| formula | space group | system | method | remark | result |
|---|---|---|---|---|---|
| Sr3Al3NbSi2O14 | P321 | F on O's site | ML-HSE06 | further charges may be stable | (+1/0) thermodynamic transition level above the valence band edge 4.47 eV |
| amorphous Ni73Ta27 oxide | - | - | ML-r2SCAN+rVV10 | a learned potential made the glass | Young's modulus (Y) 104 GPa |